Surrogate-model predictions

crystal; method; work of separation [J/m²]
DyH₂(111) (Fm3̄m) covered by Fe₃Al₂Si₄(001) (Cmcm); ML-r2SCAN+rVV10; 2.39
YSi₂(001) (I4₁/amd) covered by Mg(0001) (P6₃/mmc); ML-r2SCAN+rVV10; 1.83
P-31m BaSb2O6(10-12) on I4/mmm Ba4Sb2O(001); ML-r2SCAN+rVV10; 1.64
NiSi(001) (Pnma) covered by NiSi₂(111) (Fm3̄m); ML-r2SCAN+rVV10; 2.51